Machine-learning estimates, not calculations

H-phase Ti2AlN(10-10)/orthorhombic BaPd(010) interface by surrogate r²SCAN+rVV10 => work of separation W_sep 1.17 J/m^2
Pnma HfSi(001) on Im-3m Ta(110) by surrogate r²SCAN+rVV10 => work of separation W_sep 3.78 J/m^2
Ca(111) bonded to SrHfO3(001) by surrogate r²SCAN+rVV10 (remark: this method failed a lab check: a work of adhesion's change between two substrates) => work of separation W_sep 1.39 J/m^2
Cu3Au-type NbIr3(100)/tetragonal AlInP2(112) [zincblende (110)] interface by surrogate r²SCAN+rVV10 (remark: this method failed a lab check: work of separation) => work of separation W_sep 3.7 J/m^2
hexagonal Ti2AlC(0001)/face-centered cubic Rh(100) interface by surrogate r²SCAN+rVV10 => work of separation W_sep 6.37 J/m^2
tetragonal Ta2Se(001)/cubic CoO(100) interface by surrogate r²SCAN+rVV10 (remark: this method failed a lab check: work of separation) => work of separation W_sep 0.78 J/m^2
P-3m1 HfTe2(0001) on R-3m Bi(0001) by surrogate r²SCAN+rVV10 => work of separation W_sep 0.34 J/m^2
Cmcm ScGe(111) on Fdd2 Y3Ge5(010) by surrogate r²SCAN+rVV10 => work of separation W_sep 1.57 J/m^2
orthorhombic BaAu2P4(001)/orthorhombic Bi2SiO5(110) interface by surrogate r²SCAN+rVV10 => work of separation W_sep 0.6 J/m^2
NaCl-type PaAs(100)/InSe(0001) [P63/mmc] interface by surrogate r²SCAN+rVV10 (remark: this method failed a lab check: work of separation) => work of separation W_sep 0.62 J/m^2
hexagonal Hf5Si3(10-10)/B2 TlCl(110) interface by surrogate r²SCAN+rVV10 (remark: this method failed a lab check: work of separation) => work of separation W_sep 1.65 J/m^2
P63/mmc Hf2S(0001) on R-3m RbLaS2(0001) by surrogate r²SCAN+rVV10 (remark: this method failed a lab check: work of separation) => work of separation W_sep 0.45 J/m^2
Cu3Au-type HfIr3(110)/B3 BeTe(110) interface by surrogate r²SCAN+rVV10 (remark: this method failed a lab check: work of separation) => work of separation W_sep 2.7 J/m^2
tetragonal WB(001)/cubic Rb2O(111) interface by surrogate r²SCAN+rVV10 (remark: this method failed a lab check: work of separation) => work of separation W_sep 0.63 J/m^2
Ga(010) bonded to Co-terminated CoSi(111) by surrogate r²SCAN+rVV10 (remark: this method has passed no lab check, and failed one on pairs that react) => work of separation W_sep 2.48 J/m^2
cubic Laves phase YRh2(111)/hexagonal Hf2S(0001) interface by surrogate r²SCAN+rVV10 => work of separation W_sep 3.69 J/m^2